ML-r2SCAN predicts that Li2MgGe6PbO12 (Pnma) has a bulk modulus of 50.3 GPa. ML-r2SCAN+rVV10 gives Ir6Ba5B6 (No. 10) a bulk modulus of 75 GPa. ML-r2SCAN+rVV10 gives In2Ga3As3S3 (Pmm2) a hole mass of 0.53 m_0. ML-PBEsol gives CrTaGeC (No. 164) a formation energy per atom of -0.30 eV per atom.